According to ML-r²SCAN, RbRhO2 (space group R-3m) has an in-plane (ab) electron effective mass of 0.99 m_0.

At the ML-r2SCAN+U level, ScFeB2O6 (space group R-3) shows an in-plane (ab) electron effective mass of 12.9 m_0.

According to ML-r²SCAN, MgZn4S5 (space group P3m1) has an in-plane (ab) electron effective mass of 0.229 m_0.

At the ML-r²SCAN level, NaBiNp2F8 (space group I422) shows an in-plane (ab) electron effective mass of 3.4 m_0.

According to ML-r2SCAN+rVV10, Cs2GdYS4 (space group P-3m1) has an in-plane (ab) electron effective mass of 0.54 m_0.

At the ML-r²SCAN level, calcium tellurite (space group P-6m2) shows an in-plane (ab) electron effective mass of 1.24 m_0.

According to ML-r²SCAN, Mg3Ga2Ge4O14 (space group P3m1) has an in-plane (ab) electron effective mass of 0.31 m_0.

At the ML-r²SCAN level, CaSb2O4 (space group P42/mbc) shows an in-plane (ab) electron effective mass of 1.33 m_0.

At the ML-r2SCAN+rVV10 level, Rb2CdGeBr6 (space group R-3) shows an in-plane (ab) electron effective mass of 0.31 m_0.

According to ML-r²SCAN, MgTiPd2Bi2 (space group I-42d) has an in-plane (ab) electron effective mass of 0.63 m_0.

According to ML-r2SCAN+U, ScCr(BO3)2 (space group R-3) has an in-plane (ab) electron effective mass of 2.00 m_0.

According to ML-r²SCAN, KAlSb4P4O19 (space group P4mm) has an in-plane (ab) electron effective mass of 1.31 m_0.

According to ML-r2SCAN+rVV10, KPbYCl6 (space group P-31c) has an in-plane (ab) electron effective mass of 3.3 m_0.

According to ML-r2SCAN+rVV10, K3Sc3USe8 (space group R-3m) has an in-plane (ab) electron effective mass of 3.1 m_0.

According to ML-r2SCAN+rVV10, Rb2ThI2Cl4 (space group I4/mmm) has an in-plane (ab) electron effective mass of 15.0 m_0.

According to ML-r²SCAN, Tl2PbPtO6 (space group R3) has an in-plane (ab) electron effective mass of 0.64 m_0.

At the ML-r²SCAN level, La6MgZr2S14 (space group P3) shows an in-plane (ab) electron effective mass of 3.2 m_0.

At the ML-r²SCAN level, Be2Si8C9 (space group P-4m2) shows an in-plane (ab) electron effective mass of 0.30 m_0.

According to ML-r²SCAN, strontium orthoplumbate (space group I4/mmm) has an in-plane (ab) electron effective mass of 0.38 m_0.

According to ML-r2SCAN+rVV10, Cs2MgSnS4 (space group I-4) has an in-plane (ab) electron effective mass of 0.49 m_0.

According to ML-r2SCAN+U, CoSnTaO6 (space group P42nm) has an in-plane (ab) electron effective mass of 1.78 m_0.

At the ML-r2SCAN+U+rVV10 level, Sr2NiBr6 (space group P-31m) shows an in-plane (ab) electron effective mass of 15.5 m_0.

At the ML-r²SCAN level, K2TeO2F4 (space group I4/m) shows an in-plane (ab) electron effective mass of 0.92 m_0.

According to ML-r²SCAN, Ca3LaH9 (space group P-3m1) has an in-plane (ab) electron effective mass of 0.83 m_0.

At the ML-r²SCAN level, NaGaH6 (space group R-3m) shows an in-plane (ab) electron effective mass of 0.49 m_0.

At the ML-r2SCAN+rVV10 level, Gd2Te2Se (space group R3m) shows an in-plane (ab) electron effective mass of 0.65 m_0.

At the ML-r2SCAN+U level, K2BaU2S7 (space group I4/mmm) shows an in-plane (ab) electron effective mass of 5.1 m_0.

According to ML-r2SCAN+rVV10, Ba2O(OH)2 (space group P-3m1) has an in-plane (ab) electron effective mass of 0.60 m_0.

At the ML-r²SCAN level, SrVF6 (space group R-3) shows an in-plane (ab) electron effective mass of 15.0 m_0.

At the ML-r2SCAN+U level, BaLaSrTaO6 (space group I-4) shows an in-plane (ab) electron effective mass of 1.05 m_0.

At the ML-r2SCAN+rVV10 level, Zn2In2Te5 (space group P-3m1) shows an in-plane (ab) electron effective mass of 0.134 m_0.

At the ML-r2SCAN+rVV10 level, NaBa4P3O (space group I4/mcm) shows an in-plane (ab) electron effective mass of 1.09 m_0.